{"formula": "yttrium hafnium nitride (YHf₃N₄)", "sg": "R-3m", "case": "(01-18) surface", "xc": "ML-DFT-r2SCAN", "surface energy [J/m²]": 1.53}
{"formula": "lanthanum uranium oxide (La₆UO₁₂)", "sg": "R-3", "case": "(0001) surface", "xc": "ML-DFT-r2SCAN", "surface energy [J/m²]": 0.71}
{"formula": "Cs-Pb-Sn compound Cs₄Pb₈Sn", "sg": "P2₁/m", "case": "(0 0 1) surface", "xc": "ML-r2SCAN+rVV10", "surface energy [J/m²]": 0.24}
{"formula": "Mo-Sn compound Mo₃Sn₂", "sg": "P-3m1", "case": "(10-11) surface", "xc": "ML-DFT-r2SCAN", "surface energy [J/m²]": 1.13}
{"formula": "ZrPtIn2", "sg": "Fm-3m", "case": "(331) surface", "xc": "ML-DFT-r2SCAN", "surface energy [J/m²]": 0.80}
{"formula": "barium gallium oxide (Ba₃Ga₂O₆)", "sg": "I4/mmm", "case": "(1 0 2) surface", "xc": "ML-DFT-r2SCAN", "surface energy [J/m²]": 0.75}
{"formula": "Ba6Au5", "sg": "R-3m", "case": "(01-15) surface", "xc": "ML-DFT-r2SCAN", "surface energy [J/m²]": 0.41}
{"formula": "Hg2Bi2Se5", "sg": "Cmc21", "case": "(112) surface", "xc": "ML-DFT-r2SCAN", "surface energy [J/m²]": 0.27}